Learned estimates of DFT results

| crystal | symmetry | method | ε_inf |
|---|---|---|---|
| Na3Sb | P6_3/mmc | ML-DFT-HSE06 | 7.0 |